- trigonal InAl₂As₃ (#156), (0001) slab: ML-DFT (r2SCAN) ionization energy 5.12 eV
- tetragonal AgAlSnSe₄ (#105), (100) slab: ML-DFT (r2SCAN) ionization energy 5.90 eV
- tetragonal BiVO₄ (#88), (101) slab: ML-DFT (r2SCAN) ionization energy 6.31 eV
- tetragonal MgZn₃Cd₃Te₈Pb (#122), (102) slab: ML-r²SCAN+rVV10 ionization energy 5.34 eV